These calculated values have been blurred a little, so none is exact

approximate HSE06 gives Nb substituting for Hf directly beside one N atom in an interstitial position in baddeleyite-type HfO2 (remark: Nb_Hf–N_i can rearrange into a lower defect) a position of the +4/+3 level above the VBM of 0.94 eV.